Machine-learning estimates, not calculations

SmRh(100) on a CoB(210) substrate by ML-r2SCAN+rVV10 -> work per unit area to separate the interface into two free surfaces 3.96 J/m²
Fm-3m Rh(111) on Fm-3m LaP(100) by ML-r2SCAN+rVV10 (remark: this method failed a lab check: work of separation) -> work per unit area to separate the interface into two free surfaces 2.82 J/m²
Ag3Sn(001) on a LuVO4(100) substrate by ML-r2SCAN+rVV10 (remark: this method failed a lab check: work of separation) -> work per unit area to separate the interface into two free surfaces 0.56 J/m²
SrMg2Sb2(0001) on an InSb(111)A substrate by ML-r2SCAN+rVV10 -> work per unit area to separate the interface into two free surfaces 0.88 J/m²
NiS(10-11) on a CuAl2(101) substrate by ML-r2SCAN+rVV10 -> work per unit area to separate the interface into two free surfaces 1.98 J/m²
Ti3Se4(10-10) on a ZrRh3(111) substrate by ML-r2SCAN+rVV10 -> work per unit area to separate the interface into two free surfaces 2.41 J/m²
Pnnm RuAs2(101) on Fm-3m KH(100) by ML-r2SCAN+rVV10 -> work per unit area to separate the interface into two free surfaces 0.73 J/m²
Pb(100) on a SrZrN2(10-14) substrate by ML-r2SCAN+rVV10 (remark: this method failed a lab check: work of separation) -> work per unit area to separate the interface into two free surfaces 0.81 J/m²